formula, space group, functional, remark, estimated bandgap energy [eV]
Bi4B6Se2S3O30, Ibam, ML-HSE06 hybrid DFT, -, 5.2
AuInS3 (gold indium sulfide), P21/c, ML-HSE06 hybrid DFT, -, 1.7
CuMg24Zn7O32 (copper magnesium zinc oxide), Cm, ML-HSE06 hybrid DFT, -, 3.0
CrBiI6 (chromium bismuth iodide), C2, ML-HSE06 hybrid DFT, -, 1.9
K2TlLaI6 (potassium thallium lanthanum iodide), R3, ML-HSE06 hybrid DFT, -, 4.0
Tl2AcNp3O12, C2/m, ML-HSE06 hybrid DFT, -, 2.6
Be2Al3As3Se2, R3, ML-QSGW, -, 3.4
Na12Li4In4GeTe12, I23, ML-HSE06 hybrid DFT, -, 1.8
Zr10H16BrN3O3, P-1, ML-HSE06 hybrid DFT, -, 0.0
C16H16N2O5Zn, P-1, ML-HSE06 hybrid DFT, -, 4.0
K7AsSe2, Cmcm, ML-HSE06+D3, -, 1.1
PbMgI4 (lead magnesium iodide), C2/m, ML-HSE06 hybrid DFT, -, 3.1
Ag2CaGeTeSe3, Cm, ML-HSE06 hybrid DFT, -, 1.1
Ti4VSe8, C2/m, ML-HSE06 hybrid DFT, -, 0.0
Ba2ScTaSe6, P21/c, ML-HSE06 hybrid DFT, -, 0.9
Zn2PtTi2O8 (zinc platinum titanium oxide), C2/m, ML-HSE06 hybrid DFT, -, 3.3
NaVO(P2O7), P21/c, ML-GW (G₀W₀@r2SCAN), -, 4.3
Zn26GeSe27, P3m1, ML-HSE06 hybrid DFT, -, 1.7
(C4H3O2P2F)(C2H3OF3), P21, an ML model of an optimally tuned hybrid, -, 8.2
NpCl3 (neptunium chloride), P63/m, ML-HSE06 hybrid DFT, -, 4.0
CuSO4, P-1, ML-HSE06 hybrid DFT, -, 3.9
K2In2Te3 (potassium indium telluride), C2/m, ML-HSE06 hybrid DFT, -, 1.5
Sr2Dy2O5 (strontium dysprosium oxide), Cmcm, ML-HSE06 hybrid DFT, 4f levels left out, 4.8
Cd3SeO2, Imm2, ML-HSE06 hybrid DFT, -, 0.6